Estimated by a model fitted to DFT

Formula  Symmetry  System  Method  Remark  Result
HfZrO4  Pc  tellurium migration by the interstitial mechanism, ordered ferroelectric, charge +6  ML-estimated r2SCAN  -  long-range migration barrier 2.71 eV
4H-SiC  -  first-neighbour pair formed by the H-on-C substitution and the Te_C substitutional defect  ML-predicted HSE06  shallow levels aren't counted  transition level above valence band (0/-1) 2.64 eV
monoclinic HfO2  P21/c  complex of interstitial Ni and an interstitial Li atom at nearest-neighbour separation  estimated HSE06  shallow levels aren't counted  +2/+1 transition level relative to the CBM (downward) 2.71 eV
cassiterite (SnO2)  -  B_Sn-Hf_Sn complex  ML-estimated HSE06  -  E_B (neutral) 0.4 eV